These calculated values have been blurred a little, so none is exact.

What does approximate r2SCAN give for the grain boundary segregation energy for the lowest-energy site of the Ru(Ba) alloy at 850 K? about -2.79 eV.
The grain boundary segregation energy for the lowest-energy site obtained with approximate r2SCAN for Se in Mo at 750 K is -1.63 eV.
Checked the approximate r2SCAN grain boundary segregation energy for the lowest-energy site for vanadium in Ir at 850 K and got about -0.38 eV.
In approximate r2SCAN, the grain boundary segregation energy for the lowest-energy site associated with the Ni(Sr) alloy at 700 K is -2.5 eV.
The approximate r2SCAN result for the grain boundary segregation energy for the lowest-energy site of the Mo(Sn) alloy at 900 K is -1.3 eV.
Evaluating the grain boundary segregation energy for the lowest-energy site for the Ag(Sc) alloy at 550 K with approximate r2SCAN gives about 0.09 eV.
Next is the Ti(Se) alloy at 900 K, where approximate r2SCAN puts the grain boundary segregation energy for the lowest-energy site at -0.7 eV.
The approximate r2SCAN number for the grain boundary segregation energy for the lowest-energy site of N in Ru at 400 K is about -2.02 eV.
For the Ag(Ru) alloy at 450 K, approximate r2SCAN gives the grain boundary segregation energy for the lowest-energy site as -0.46 eV.
The approximate r2SCAN prediction for the grain boundary segregation energy for the lowest-energy site of sodium in hexagonal close-packed cobalt at 600 K is -0.7 eV.
The grain boundary segregation energy for the lowest-energy site that approximate r2SCAN assigns to the Ta(Br) alloy at 650 K is about -2.4 eV.
Within the approximate r2SCAN approximation, the grain boundary segregation energy for the lowest-energy site for Ge in Co at 700 K takes the value -0.6 eV.
Within approximate r2SCAN, the grain boundary segregation energy for the lowest-energy site for N in W at 400 K comes to -3.43 eV.
The grain boundary segregation energy for the lowest-energy site that approximate r2SCAN assigns to Rh in Au at 550 K is about 0.12 eV.
According to approximate r2SCAN, the grain boundary segregation energy for the lowest-energy site for Al in Ag at 450 K equals -0.37 eV.
Applied to Sc in W at 550 K, approximate r2SCAN gives the grain boundary segregation energy for the lowest-energy site as -0.98 eV.
Entry for the Au(Sb) alloy at 600 K: approximate r2SCAN grain boundary segregation energy for the lowest-energy site = about -0.39 eV.
